These calculated values have been blurred a little, so none is exact.

This section concerns the (Mg_Hf–V_O) defect complex in monoclinic HfO2, whose complex binding energy ((Mg_Hf–V_O) (q = 0) from Mg_Hf (q = -2) + V_O (q = +2), positive if bound) in approximate hybrid DFT (HSE06) is about 1.8 eV.
With exchange and correlation described by approximate hybrid DFT (HSE06), the complex binding energy (Fermi energy at the conduction band edge, positive if bound) for a vacancy of O next to a vacancy of O in HfO2 (Pca21) is 0.6 eV.
If approximate hybrid DFT (HSE06) is used for the (C_N–Zn_Ga) defect complex in alpha-GaN, the resulting metastable ε(+1/0) − Ev is about 0.39 eV.
Checked the approximate hybrid DFT (HSE06) E(impurity at interface) − E(impurity in bulk Si) for interstitial Cl at the Si0.5Ge0.5/Si(110) interface (1.19×10¹⁴ per cm²) (remark: the alloy is an ordered stand-in) and got -0.19 eV.
For a system consisting of Sb hopping between interstitial positions in zinc-blende ZnS (singly negative) (remark: In r2SCAN a form with the displaced host atom further from the guest, or the host further rearranged, lies up to 0.2 eV below the lowest compact form), the approximate hybrid DFT (HSE06) E_mig for 3D diffusion is 0.1 eV.
For the GB segregation energy E_seg per defect of a Σ3(111) grain boundary in W with C in hole 1, approximate DFT (r2SCAN) yields -2.40 eV.
In approximate r²SCAN with hybrid band edges, the electron injection barrier associated with amorphous Sr0.6Hf0.4O1.4 on SiGe (remark: a learned potential made the glass; this method failed its lab check) is 1.72 eV.
Within approximate hybrid DFT (HSE06), the E(impurity at interface) − E(impurity in bulk Ge) for interstitial Cl at the GaAs/Ge(110) interface (1.46×10¹⁴ per cm²) comes to about -0.4 eV.
The predicted barrier height for electrons going from Bi12SiO20 to C for a cubic C(110)/Bi12SiO20(110) junction, using approximate r²SCAN+rVV10 with HSE06 band edges, is 2.7 eV.
The impurity energy difference (In0.5Al0.5As bulk minus In0.5Ga0.5As bulk) that approximate DFT (r2SCAN) assigns to magnesium incorporated on aluminum, gallium or indium sites at the interface between In0.5Al0.5As and the In0.5Ga0.5As(001) substrate (1.44×10¹⁴ per cm²) is about 0.17 eV.
